{"compound": "Ru2Hf6Zn", "space_group": "Fmmm", "method": "ML-r²SCAN", "predicted energy gap [eV]": 0.00}